Estimates, from a fitted model

The ML-estimated unit-cell parameter c of K2PbCr2O8 [R-3m] is generally given as 29.97 Å.